Compound, Symmetry, Case, Functional, Surface energy γ [J m⁻²]
Cd2Ni5GeB2, P4/mbm, (201) slab, ML-r²SCAN, 1.29
CaNiPb intermetallic, Pnma, (100) slab, ML-r²SCAN, 0.86
lead tin fluoride (PbSnF), P4/nmm, (112) slab, ML-r²SCAN, 0.21
MoTa4OSe9, R3m, (11-20) slab, ML-r2SCAN+rVV10, 1.18